Surrogate-model predictions

estimated r2SCAN+rVV10 predicts that MgB9N(0001) (R-3m) covered by MgO2H2(0001) (P-3m1) has a work of separation of 0.6 J/m².